Read every value below as a machine-learned estimate of what the stated method would give, not as a calculation or measurement. Some random noise has been added.

The surrogate HSE06 result for the complex binding energy for neutral defects (energy released on pairing) of Cl$_{N}$-Cr$_{Al}$ in wurtzite AlN (P6$_{3}$mc) is 0.80 eV.
System: Ag on Ge's site next to Pt on Si's site in zinc-blende SiGe (F-43m, an ordered alloy); functional: surrogate HSE06; pair binding energy for neutral defects (positive = bound): about 0.6 eV.
We report the surrogate r2SCAN relaxed film-substrate work of separation for ZnGa2O4(001) coated with Rh(001), with aluminum at a coverage of 0.60 ML at the boundary (remark: not checked against measurements) as 2.30 J m⁻².
The relaxed separation energy per unit area that surrogate r2SCAN+rVV10 assigns to the Mo(110)-on-NbC(001) interface carrying fluorine at 3/4 monolayer coverage (remark: this method has passed no lab check, and failed one on pairs that react) is about 1.13 J m⁻².
The surrogate r2SCAN data give the dopant segregation energy (positive if the dopant prefers the semiconductor interior to every interface site) for boron on the Si sublattice in the interfacial region of Pt3Sn/Si(001) (remark: an idealized interface) as -0.60 eV.
Next is a nearest-neighbor Cl<sub>Sb</sub>–Ba<sub>Ga</sub> pair in GaSb-I, where surrogate HSE06 puts the E<sub>b</sub> for neutral pair from neutral constituents (positive if bound) at 2.8 eV.
In surrogate r2SCAN, the interface segregation energy (referenced to the dopant inside the semiconductor, negative if the best interface site attracts it) associated with an extra molybdenum atom between lattice sites at the buried interface of YPb2-covered Si(001) (remark: an idealized interface) is about -2.12 eV.
For reference, the surrogate r2SCAN+rVV10 relaxed separation work for Ru-terminated RuSi(111) covered first with 6.0 atoms/nm² of sulfur and then with Au(001) (remark: this method has passed no lab check, and failed one on pairs that react) is 0.7 J m⁻².
With the surrogate HSE06 functional, the binding energy for neutral pair from neutral constituents (energy released on pairing) for a substitutional Ru dopant complexed with a substitutional Y dopant in diamond cubic silicon (Fd-3m, No. 227) works out to 2.06 eV.
As for the Cd(0001)/Al-terminated AlB2(0001) stack with hydrogen at a coverage of 3/4 ML between the layers (remark: this method has passed no lab check, and failed one on pairs that react), the work of separation (relaxed separated slabs minus the joined interface, per unit area, with the impurity on its preferred side) with surrogate r2SCAN+rVV10 comes out at 0.9 J m⁻².
